Values estimated by a neural network for known or invented materials (not calculations).

When In0.625Ga0.375As0.6875P0.3125/Al0.4375Ga0.5625As on GaAs(001) is calculated with ML-HSE06 with spin–orbit coupling (remark: this method failed a lab check), the valence band offset E$_v$(In$_{0.625}$Ga$_{0.375}$As$_{0.6875}$P$_{0.3125}$) − E$_v$(Al$_{0.4375}$Ga$_{0.5625}$As) is 0.30 eV.
When NaSbO$_3$/K$_{0.5}$Ag$_{0.5}$Nb$_{0.5}$Sb$_{0.5}$O$_3$ (substrate: NdScO$_3$(001)) is calculated with an ML model of a dielectric-dependent hybrid with spin–orbit coupling (remark: this method failed a lab check), the conduction band offset E$_c$(K$_{0.5}$Ag$_{0.5}$Nb$_{0.5}$Sb$_{0.5}$O$_3$) − E$_c$(NaSbO$_3$) is 1.78 eV.
We ran ML-r2SCAN+rVV10 with HSE06 band edges on Pnma PbBr2(100) on I-42m Ag2BaGeS4(110) and found that its valence band offset E$_v$(PbBr$_2$) − E$_v$(Ag$_2$BaGeS$_4$) is -2.10 eV.
We ran ML-DFT (r2SCAN) on the (10-10) face of LuTaP$_2$ (P6$_3$/mmc) and found that its work function Φ is 3.74 eV.
We ran ML-DFT (r2SCAN) on the (0001) face of Sc$_{46}$Bi$_{14}$Mo$_7$Rh$_3$ (P-62m) and found that its work function Φ is 3.12 eV.
We ran ML-r2SCAN+rVV10 on Sr(111) on MoN(10−11) (δ-MoN structure) (remark: this method failed a lab check) and found that its reversible work per unit area to separate the interface into two free surfaces is 2.14 J m-2.
When the (01-11) surface of LiThBiTe (P-3m1) is calculated with ML-BEEF-vdW, on RPBE's structures, the BEEF-vdW hydrogen adsorption energy E$_{ads}$ is 0.36 eV.
We ran ML-DFT (r2SCAN) on the (120) face of Al$_2$SbAs (Pmn2$_1$) and found that its IP is 5.24 eV.
When ZnSe0.875Te0.125/Ge on In0.3125Ga0.6875As(110) is calculated with ML-HSE06 with spin–orbit coupling (remark: this method failed a lab check), the conduction band offset E$_c$(Ge) − E$_c$(ZnSe$_{0.875}$Te$_{0.125}$) is -0.31 eV.
We ran ML-DFT (r2SCAN) on the (010) face of Y$_{11}$PdW$_{12}$O$_{48}$ (Pm) (from the bulk band edges) and found that its IP is 4.93 eV.
When MnSnSi$_2$O$_6$ (C2/c) is calculated with ML-hybrid DFT (HSE06), the electronic contribution to the dielectric constant is 3.36.
When a film of Ni(001) on PbF$_2$(111) (fluorite structure) is calculated with ML-r2SCAN+rVV10 with HSE06 band edges, the n-type barrier height is 2.37 eV.
When In$_{0.5}$Al$_{0.375}$Ga$_{0.125}$P/Cd$_{0.5625}$Mg$_{0.4375}$S$_{0.1875}$Se$_{0.8125}$ (substrate: InP(001)) is calculated with ML-HSE06 with spin–orbit coupling (remark: this method failed a lab check), the conduction band offset E$_c$(Cd$_{0.5625}$Mg$_{0.4375}$S$_{0.1875}$Se$_{0.8125}$) − E$_c$(In$_{0.5}$Al$_{0.375}$Ga$_{0.125}$P) is -0.34 eV.
We ran ML-DFT (PBEsol) on Y2NiPtC4 (Amm2) and found that its room-temperature resistivity is 49 micro-ohm cm.
When amorphous Si39Zn29Ba24La8 oxide is calculated with ML-r2SCAN+rVV10 (remark: a learned potential made the glass), the modulus of elasticity is 61 GPa.
When the LaBi(100) [Fm-3m]/MoS$_2$(0001) [P6$_3$/mmc] interface is calculated with ML-r2SCAN+rVV10 with HSE06 band edges (remark: this method failed a lab check), the n-type barrier height is 0.26 eV.
We ran an ML model of the study of adsorption in HSE06+D4 (starting from r2SCAN's structures) on the (100) face of SrBe$_4$S$_5$ (C2) and found that its F adsorption energy (HSE06+D4) is -0.27 eV.
When Cu as a dilute alloying solute in fcc gallium is calculated with ML-DFT (r2SCAN), the solution enthalpy referenced to the pure solute element is 0.13 eV.
When Ni$_4$Ti$_2$O$_3$N$_3$ (P-3m1) is calculated with ML-DFT (PBEsol), the ΔE$_f$ is -1.10 eV/atom.
We ran an ML model of the study of adsorption in HSE06 (starting from r2SCAN's structures) on the (001) face of ScTaO$_4$ (scandium tantalate) (C2/m) and found that its OH adsorption energy (HSE06) is 2.24 eV.
We ran ML-HSE06 with spin–orbit coupling on InAs0.4375P0.5625/Al0.75Ga0.25As0.5625Sb0.4375 on InAs(110) (remark: this method failed a lab check) and found that its conduction band offset E$_c$(Al$_{0.75}$Ga$_{0.25}$As$_{0.5625}$Sb$_{0.4375}$) − E$_c$(InAs$_{0.4375}$P$_{0.5625}$) is 0.87 eV.
When PbAl$_2$(AsO$_4$)$_2$(OH)$_2$ (C2/m) (absolute temperature 300 K) is calculated with ML-r2SCAN+U, the isotopically pure κ$_{ph}$ is 2.52 W m-1 K-1.
When a neutral Ti vacancy in TbTiTaN4 (Cmc21) (Ti-rich) is calculated with ML-DFT (r2SCAN), the defect formation energy is 8.08 eV.
When the (201) face of BiTi$_4$SbO$_{12}$ (P2/m) is calculated with ML-DFT (r2SCAN), the IP is 7.22 eV.